Estimates, from a fitted model

# ML-estimated band gap energy [eV]; ML-estimated static relative permittivity
HgSe0.42S0.58 = 0.65 21.4
Bi0.5Sb0.5SeI = 1.42 48.5
Ag2CdGeSe4 = 1.42 10.5
LaVBr5O16 = 3.53 9.1
Yb6CrO12 = 2.86 18.0
AgCd2AlTe4 = 1.63 9.9
SrHgSiS4 = 3.23 13.0
AlP0.1Sb0.9 = 1.61 12.0